Surrogate-model predictions

| Compound | Functional | Remark | Separation work [J m-2] |
|---|---|---|---|
| TaSb2(001)/cubic HfO2(111) stack | surrogate r2SCAN+rVV10 | this method failed a lab check: work of separation | 1.59 |
| BeAl2O4(100)/hexagonal MoTe2(0001) stack | surrogate r2SCAN+rVV10 | - | 0.48 |
| Ga3PO7(11-20)/BaO2(110) stack | surrogate r2SCAN+rVV10 | - | 1.37 |
| Na(111)/hexagonal NbN(10-11) stack | surrogate r2SCAN+rVV10 | - | 1.19 |
| Ta3AlC2(0001)/Te2O5(001) stack | surrogate r2SCAN+rVV10 | this method failed a lab check: work of separation | 3.46 |
| YbPd(111)/LaPt2(111) stack | surrogate r2SCAN+rVV10 | - | 2.79 |
| CsPbCl3(100)/TlBr(100) stack | surrogate r2SCAN+rVV10 | - | 0.39 |
| trigonal La2O3(0001)/K2MgH4(001) stack | surrogate r2SCAN+rVV10 | - | 0.31 |